Machine-learning estimates, not calculations

estimated r2SCAN+rVV10 run on LaRh(010) grown on Ca2PI(10-14) (remark: this method failed a lab check: work of separation) finished: work of separation = 0.7 J/m²
estimated r2SCAN+rVV10 run on I-42d CuBSe2(101) on P4/nmm SnO(001) finished: work of separation = 0.61 J/m²
estimated r2SCAN+rVV10 run on P42/nmc HfO2(001) on Fm-3m Rb2PtCl6(100) finished: work of separation = 0.23 J/m²
estimated r2SCAN+rVV10 run on Pt2B(10-10) grown on Al(110) finished: work of separation = 3.36 J/m²
estimated r2SCAN+rVV10 run on GaAs(100) grown on SrO2(001) finished: work of separation = 0.57 J/m²
estimated r2SCAN+rVV10 run on FeAl3Si2(001) grown on In4Se3(010) (remark: this method failed a lab check: work of separation) finished: work of separation = 1.01 J/m²
estimated r2SCAN+rVV10 run on Pm-3m Ba3SnO(100) on Cmc21 Gd3GaO6(110) (remark: this method failed a lab check: work of separation) finished: work of separation = 1.28 J/m²
estimated r2SCAN+rVV10 run on ZnTe(100) grown on c-BN(110) finished: work of separation = 0.35 J/m²
estimated r2SCAN+rVV10 run on MoSi2(110) grown on K2PdCl4(111) (remark: this method failed a lab check: work of separation) finished: work of separation = 1.4 J/m²
estimated r2SCAN+rVV10 run on Sn(100) grown on Ti4O5(101) finished: work of separation = 2.28 J/m²
estimated r2SCAN+rVV10 run on Ca2Si(011) grown on Cs2ZrCl6(110) finished: work of separation = 0.65 J/m²
estimated r2SCAN+rVV10 run on Ta2B(101) grown on Sr2Ge(010) (remark: this method failed a lab check: work of separation) finished: work of separation = 2.22 J/m²
estimated r2SCAN+rVV10 run on Cr(100) grown on LaAsTe(101) (remark: this method failed a lab check: work of separation) finished: work of separation = 1.52 J/m²
estimated r2SCAN+rVV10 run on GeF2(101) grown on Al4CO4(110) finished: work of separation = 1.17 J/m²
estimated r2SCAN+rVV10 run on Mo2B(101) grown on LaCu2(0001) finished: work of separation = 3.9 J/m²
estimated r2SCAN+rVV10 run on Ca-terminated CaTiO3(010)–Sc(0001) interface (remark: this method failed a lab check: a work of adhesion's change between two substrates) finished: work of separation = 1.77 J/m²
estimated r2SCAN+rVV10 run on ZnSiO3(100) grown on CaAl4O7(100) finished: work of separation = 1.65 J/m²
estimated r2SCAN+rVV10 run on V-terminated V3Si(111)–Be(0001) interface (remark: this method has passed no lab check, and failed one on pairs that react) finished: work of separation = 3.87 J/m²
estimated r2SCAN+rVV10 run on MoB2(10-11) grown on Pt(111) finished: work of separation = 4.75 J/m²
estimated r2SCAN+rVV10 run on Pm-3m VTc(111) on Pm-3m LaMg(111) finished: work of separation = 3.22 J/m²
estimated r2SCAN+rVV10 run on NiS(02-21) grown on ScGe2(010) finished: work of separation = 2.33 J/m²
estimated r2SCAN+rVV10 run on Cmcm Nb2B3(010) on Fm-3m NbC(100) finished: work of separation = 5.17 J/m²
estimated r2SCAN+rVV10 run on CsBr(110) grown on cubic SrZrO3(110) finished: work of separation = 0.75 J/m²
estimated r2SCAN+rVV10 run on Fm-3m Co(110) on I4/mmm Pt2Si(100) finished: work of separation = 3.4 J/m²